We used a machine-learned model to estimate what the named method would give for every value below; these are not calculations or measurements. Some random noise has been added.

The value we adopt for the ML-predicted HSE06 hybrid DFT binding energy (positive if they attract) (between neutral defects) of In on B's site next to interstitial Cl in cubic BAs (F-43m) is 0.7 eV.
For the Mg–vacancy complex (Mg_Zn–V_Ga) in IGZO (P2/m, ordered alloy), ML-predicted HSE06 hybrid DFT gives the binding energy (positive if they attract) (between neutral defects) as 0.09 eV.
Note that the ML-predicted HSE06 hybrid DFT pairing energy (energy released on pairing) for neutral pair from neutral constituents for the Liᵢ–Moᵢ complex in zircon-type ZrSiO₄ is about 0.4 eV.
The entry for Ba on Ti's site next to S on O's site in anatase TiO2 (I41/amd) records the ML-predicted HSE06 hybrid DFT binding energy for neutral defects (positive if bound) as 0.9 eV.
This section concerns the nearest-neighbour pair of the Ru_Mo substitutional defect and substitutional ruthenium on the Mo site in ML MoS₂, whose binding energy (energy released when two neutral defects form a neutral pair) in ML-predicted HSE06 hybrid DFT is 0.6 eV.
We consider substitutional calcium on the Mo site and an added tantalum atom on top of the layer in adjacent positions in the ML MoS₂ lattice (remark: all defects neutral), for which the ML-predicted HSE06 hybrid DFT defect-defect binding energy is 5.3 eV.
Turning to the O-Te pair (O_{Se}–Te_{Se}) in cubic zinc selenide, the ML-predicted HSE06 hybrid DFT association energy for neutral defects (energy cost of separating the pair) amounts to 0.9 eV.
System: S on Se's site next to Te on Se's site in 2H-WSe2 (P63/mmc); functional: ML-predicted HSE06 hybrid DFT; binding energy (positive if they attract) (between neutral defects): 0.1 eV.
Going by ML-predicted HSE06 hybrid DFT, the pair binding energy (energy released on pairing) for neutral pair from neutral constituents for Au on Zn's site next to Fe on Zn's site in ZnTe (F-43m) should be 2.1 eV.
For interstitial Co next to interstitial Ni in 4H-SiC (P63mc), the binding energy of the complex (positive = bound) for neutral pair from neutral constituents at the ML-predicted HSE06 hybrid DFT level of theory is 2.0 eV.
Note on a complex of hydrogen on the S sublattice and an added silver atom on top of the layer at nearest-neighbour separation in ML WS₂: complex binding energy (sum of the two neutral formation energies minus that of the neutral pair) with ML-predicted HSE06 hybrid DFT is 2.00 eV.
If ML-predicted HSE06 hybrid DFT is used for the complex formed by a N-on-Se substitution and the Cr interstitial in 2H-WSe2, the resulting binding energy of the complex (isolated defects minus complex) for neutral pair from neutral constituents is 1.8 eV.
Estimated complex binding energy (neutral pair from neutral constituents, energy cost of separating the pair) for a vacancy of O next to interstitial Mn in theta-Al2O3 (C2/m) (ML-predicted HSE06 hybrid DFT): 3.40 eV.
